{"formula": "amorphous SiO2/HfO2 with a dipole layer of Ra oxide", "xc": "ML-r2SCAN", "remark": "a learned potential made the glass; this method failed a lab check; the HfO2 is largely crystalline", "threshold shift [V]": -1.120}
{"formula": "amorphous SiO2/HfO2 with a mixed-oxide dipole layer (50% Be, 50% Ge)", "xc": "ML-r2SCAN", "remark": "a learned potential made the glass; this method failed a lab check; the HfO2 is largely crystalline", "threshold shift [V]": 0.089}
{"formula": "amorphous SiO2/HfO2 with a mixed-oxide dipole layer (50% Sc, 50% Cs, 3.6×10¹⁴ cations/cm²)", "xc": "ML-r2SCAN", "remark": "a learned potential made the glass; this method failed a lab check; the HfO2 is largely crystalline", "threshold shift [V]": -1.083}
{"formula": "amorphous SiO2/HfO2 with an oxide layer of 50% La and 50% Ra", "xc": "ML-r2SCAN", "remark": "a learned potential made the glass; this method failed a lab check; the HfO2 is largely crystalline", "threshold shift [V]": -0.917}